Values estimated by a neural network for known or invented materials (not simulated directly).

ML-HSE06 hybrid DFT predicts that the ScSnNbO6 (100) surface in P42nm (from the bulk band edges) has an ionisation energy of 8.87 eV. ML-HSE06 hybrid DFT gives the Ba2VP3 (100) surface in Cmce (from the bulk band edges) an ionisation energy of 3.56 eV. ML-r2SCAN+U gives the V4O7 (010) surface in P-1 (from the bulk band edges) an ionisation energy of 5.24 eV. ML-HSE06 hybrid DFT predicts that the ScSbSe3 (0001) surface in R3m (from the bulk band edges) has an ionisation energy of 5.59 eV.